Output of a DFT surrogate for known or invented materials:

A (001) slab of Ca4Nb4O13(O2) (P2_1) was studied in ML-DFT-r2SCAN, where its E_vac − E_VBM equals 6.08 eV.